{"compound": "rhombohedral RbLuSe2", "space_group": "#166", "method": "ML-r2SCAN+rVV10", "shear elastic modulus [GPa]": 27.7}
{"compound": "orthorhombic SrZnOTe", "space_group": "#62", "method": "ML-r2SCAN+D4", "shear elastic modulus [GPa]": 24.9}
{"compound": "orthorhombic La3TaGa7", "space_group": "#63", "method": "ML-DFT-r2SCAN", "shear elastic modulus [GPa]": 45.0}
{"compound": "trigonal Al7In8Ag16Ru", "space_group": "#156", "method": "ML-DFT-r2SCAN", "shear elastic modulus [GPa]": 27.3}
{"compound": "CaFe2Se4", "space_group": "Cccm", "method": "ML-DFT-r2SCAN", "shear elastic modulus [GPa]": 17.5}
{"compound": "hexagonal TlTaW2Se6", "space_group": "#189", "method": "ML-r2SCAN+rVV10", "shear elastic modulus [GPa]": 27.0}
{"compound": "orthorhombic ordered Y7In0.5Ga0.5P8", "space_group": "#65", "method": "ML-r2SCAN+rVV10", "shear elastic modulus [GPa]": 57}
{"compound": "tetragonal Zn5CuGa4", "space_group": "#123", "method": "ML-DFT-r2SCAN", "shear elastic modulus [GPa]": 15.7}
{"compound": "Gd2Ir4ScAs3", "space_group": "P-4m2", "method": "ML-DFT-r2SCAN", "shear elastic modulus [GPa]": 58}
{"compound": "monoclinic Nb4CN", "space_group": "#12", "method": "ML-r2SCAN+rVV10", "shear elastic modulus [GPa]": 114}
{"compound": "Mg11Zn11Pb2S24", "space_group": "Fmmm", "method": "ML-DFT-r2SCAN", "shear elastic modulus [GPa]": 33.1}
{"compound": "monoclinic Nd4Ho8Te9S12", "space_group": "#15", "method": "ML-r2SCAN+rVV10", "shear elastic modulus [GPa]": 29.9}
{"compound": "rhombohedral Rh5Pd2", "space_group": "#166", "method": "ML-DFT (LDA)", "shear elastic modulus [GPa]": 125}
{"compound": "tetragonal Cs2InBr3F2", "space_group": "#123", "method": "ML-r2SCAN+rVV10", "shear elastic modulus [GPa]": 9.5}
{"compound": "tetragonal Cs8Ge8Se5O15", "space_group": "#121", "method": "ML-r2SCAN+rVV10", "shear elastic modulus [GPa]": 10.1}
{"compound": "tetragonal CaRhPdSn2", "space_group": "#129", "method": "ML-DFT-r2SCAN", "shear elastic modulus [GPa]": 24.8}